Estimates, from a fitted model

# ML-estimated formation enthalpy [eV/atom]
Ce-Al-Fe compound CeAlFe<sub>4</sub>: -0.20
HfAl0.4Zn2.6: -0.33
YSiRh<sub>4</sub>: -0.74
GaO<sub>14</sub>PSc<sub>4</sub>Ti<sub>2</sub>: -3.34
CuC3: 0.52